Learned estimates of DFT results for materials that may not exist:

Q: What does ML-r²SCAN give for ZrSc3Pd6Rh2 [P4/mmm]?
A: The Fermi-surface rms average of v_F is 4.4 ×10⁵ m/s.

Q: What does ML-r²SCAN give for the rubidium cobalt phosphide RbCo6P4 [P-6m2]?
A: The Fermi-surface rms average of v_F is 2.4 ×10⁵ m/s.

Q: What does ML-r²SCAN give for the copper calcium oxide CuCa6O4 [Cmcm]?
A: The Fermi-surface rms average of v_F is 4.3 ×10⁵ m/s.

Q: What does ML-r²SCAN give for the lanthanum tantalum gallium carbide LaTa4Ga2C3 [P63/mmc]?
A: The Fermi-surface rms average of v_F is 4.4 ×10⁵ m/s.

Q: What does ML-r²SCAN give for Hf2Tl5In5Rh12 [P3]?
A: The Fermi-surface rms average of v_F is 3.8 ×10⁵ m/s.

Task: estimate the ML-r2SCAN+U result for NaPu2Np2ZnF16 [C2/m].
Answer: Fermi-surface rms average of v_F 0.48 ×10⁵ m/s

Q: What does ML-r²SCAN give for the Ni-Ir compound Ni13Ir2 [P-1]?
A: The Fermi-surface rms average of v_F is 2.8 ×10⁵ m/s.

Task: estimate the ML-r²SCAN result for the Sc-Ti compound Sc8Ti [I4/mmm].
Answer: Fermi-surface rms average of v_F 1.8 ×10⁵ m/s

Task: estimate the ML-r²SCAN result for CaZn2Pt [Amm2].
Answer: Fermi-surface rms average of v_F 6.3 ×10⁵ m/s

Q: What does ML-r²SCAN give for the La-Sn compound La3Sn [Pm-3m]?
A: The Fermi-surface rms average of v_F is 4.0 ×10⁵ m/s.

Q: What does ML-r²SCAN give for Ti4Al2Ga4Ru3S2 [Immm]?
A: The Fermi-surface rms average of v_F is 3.0 ×10⁵ m/s.

Task: estimate the ML-r²SCAN result for the Ir-Cu compound Ir5Cu3 [Cmmm].
Answer: Fermi-surface rms average of v_F 3.8 ×10⁵ m/s

Q: What does ML-r²SCAN give for ZnCuTe2Pd10 [P-31c]?
A: The Fermi-surface rms average of v_F is 3.1 ×10⁵ m/s.

Q: What does ML-r²SCAN give for Ba13Ni4Sb2Ru2Au2 [P-42m]?
A: The Fermi-surface rms average of v_F is 2.1 ×10⁵ m/s.

Q: What does ML-r²SCAN give for the palladium cobalt antimonide Pd2CoSb [Fm-3m]?
A: The Fermi-surface rms average of v_F is 6.8 ×10⁵ m/s.

Task: estimate the ML-r²SCAN result for RhPtZnAl [P4mm].
Answer: Fermi-surface rms average of v_F 7.2 ×10⁵ m/s